Surrogate-model predictions

Cd(0001) on Li2O(111) (antifluorite structure)
functional: ML-estimated r²SCAN+rVV10
remark: this method failed a lab check: a work of adhesion's change between two substrates
W_sep: 0.46 J m⁻²

Ir(100) (Fm-3m)/Nb3Al2C(100) (P4_132)
functional: ML-estimated r²SCAN+rVV10
W_sep: 5.47 J m⁻²